| Crystal | Space group | Method | Average phonon wavenumber [cm^-1] |
|---|---|---|---|
| Ca3ZnTi5O14 | P321 | ML-r²SCAN | 362 |
| GeInCr4S8 | F-43m | ML-r²SCAN | 228 |